Formula  Method  Remark  Formation energy [eV/atom]
Ni87N13 glass (2.847 g/cm3)  ML-r²SCAN+rVV10  a learned potential made the glass  0.3
53SiO2-30TeO2-17ZrO2 glass (mol%)  ML-r²SCAN+rVV10  a learned potential made the glass  -2.5